| Compound | Symmetry | Functional | Heat of formation [eV per atom] |
|---|---|---|---|
| OsLa₂ | Pnma, orthorhombic | ML-r²SCAN | -0.14 |
| Zn₆CuMn₂ | P6/mmm, hexagonal | ML-r²SCAN | -0.06 |